Os(0001) on a B-terminated HfB2(0001) substrate was studied in ML-r2SCAN+rVV10 (remark: this method failed a lab check), where its reversible work per unit area to separate the interface into two free surfaces equals 5.27 J/m^2.

AgRhF4 (Cmmm) was studied in ML-r2SCAN, where its static εr equals 6.14.